ML-r2SCAN with HSE06 band edges predicts that Sc2Pt on H-terminated diamond(001) (remark: this method failed a lab check) has an n-type barrier height of 4.26 eV.
ML-r2SCAN meta-GGA gives a neutral silicon vacancy in In5 Si2 (P2_1/m) (Si-rich growth conditions) a ΔEf of 0.38 eV.